Estimated by a model fitted to DFT

crystal	symmetry	case	functional	remark	-1/-2 level below the conduction band minimum [eV]
polar orthorhombic HfO2	Pca21	Y_Hf-V_Hf pair	ML-HSE06	shallow levels aren't counted	4.19